- La<sub>2</sub>CoAlO<sub>6</sub> (space group R-3, #148): ML-r²SCAN (remark: without LO-TO splitting) highest zone-center phonon frequency 751 cm-1
- Na2MgSiO4 (space group Pc): ML-r²SCAN (remark: without LO-TO splitting) highest zone-center phonon frequency 943 cm-1
- TiNi<sub>5</sub>Zn<sub>2</sub> (space group I4/mmm, #139): ML-r²SCAN (remark: without LO-TO splitting) highest zone-center phonon frequency 309 cm-1
- Pd<sub>25</sub>Sn<sub>9</sub> (space group P-3, #147): ML-r²SCAN (remark: without LO-TO splitting) highest zone-center phonon frequency 204 cm-1
- AgCuF<sub>3</sub> (space group C2/c, #15): ML-r²SCAN (remark: without LO-TO splitting) highest zone-center phonon frequency 497 cm-1
- barium antimonate (BaSb<sub>2</sub>O<sub>6</sub>) (space group P2<sub>1</sub>/c, #14): ML-r²SCAN (remark: without LO-TO splitting) highest zone-center phonon frequency 757 cm-1
- CuSeO4 (space group P-1): ML-r²SCAN (remark: without LO-TO splitting) highest zone-center phonon frequency 917 cm-1
- Ti8Ga2C3N3 (space group P-3m1): ML-r²SCAN (remark: without LO-TO splitting) highest zone-center phonon frequency 696 cm-1
- TeMo4W2Se11 (space group P42/nnm): ML-r²SCANh (remark: without LO-TO splitting) highest zone-center phonon frequency 344 cm-1
- Ti<sub>4</sub>W<sub>2</sub>O (space group Fd-3m, #227): ML-r²SCAN (remark: without LO-TO splitting) highest zone-center phonon frequency 458 cm-1
- La<sub>2</sub>CrO<sub>6</sub> (space group C2/c, #15): ML-r²SCAN (remark: without LO-TO splitting) highest zone-center phonon frequency 934 cm-1
- Gd<sub>11</sub>Y<sub>5</sub>O<sub>24</sub> (space group C2, #5): ML-r²SCAN (remark: without LO-TO splitting) highest zone-center phonon frequency 573 cm-1
- La2Gd2Si2O7S3 (space group I41/amd): ML-HSE (remark: without LO-TO splitting) highest zone-center phonon frequency 1038 cm-1
- DyAgTeS (space group R-3m): ML-r²SCAN+rVV10 (remark: without LO-TO splitting) highest zone-center phonon frequency 280 cm-1
- V<sub>2</sub>F (space group Pbcn, #60): ML-r²SCAN (remark: without LO-TO splitting) highest zone-center phonon frequency 442 cm-1
- Zr2PoO6 (space group P21/c): ML-r²SCAN+D4 (remark: without LO-TO splitting) highest zone-center phonon frequency 740 cm-1